Estimates, from a fitted model

# ML-estimated thermal conductivity [W/(m K)]
YAgSeO = 1.73
SnPbSe4 = 1.13
SnAl₂BaSe₆ = 0.58
Cd₃AlLiS₅ = 2.52
RhFe₃ = 42.4
cubic Ni₄LaP₁₂ (Im-3) = 8.4
Ga₂SiAs₄Cd = 4.93
NaCrP2S7 = 1.56
Sr₃Rb₂C₃S₁₀ = 0.98
Ta₂SeS₆ = 3.45
AlCa₃AsS₃O₁₆ = 1.75
orthorhombic AgBC₄CsF₉ (Pnma) = 0.70
ErSbSe₂O = 1.52
Dy2Se3 = 1.48
RbFe₀.₂Dy₀.₈Se₂ = 1.03
CrP3 = 9.0
Mn₂LaNaO₆ = 3.11
Ag₃La₂K₃S₆ = 0.91
PRhS3 (Pnma) = 6.6
Ga₃NbS₀.₉₉Se₃.₀₁ = 1.76
Pb₀.₉₄Sn₀.₀₆S = 1.46
EuSe₃ = 2.49
In₅Y₃O₁₂ = 7.3
Zn₅SrP₄ = 2.79
ZrMnBi = 4.96
Mg₂Sn₀.₅Ge₀.₅ = 3.99
tetragonal Gd₀.₉₈Sc₀.₀₂VO₄ (I4₁/amd) = 8.2
Be0.2Cd0.8Se = 2.27
Rb3VSe4 = 0.73
In₂Ca₃Te₆ = 0.82
Tb₆CoBi₂ = 1.79
GdAsS₄ = 1.92